Estimated by a model fitted to DFT

3C-SiC [F-43m], Al on Si's site next to Cl on C's site / ML-predicted HSE06 / pair binding energy (isolated defects minus complex) for neutral pair from neutral constituents: 3.36 eV
monoclinic hafnium dioxide, Si-Na pair (Si_O–Na_Hf) / surrogate HSE06 / pair binding energy (isolated defects minus complex) for Na_Hf′′′ + Si_O•••• → (Na_Hf-Si_O)•: 4.37 eV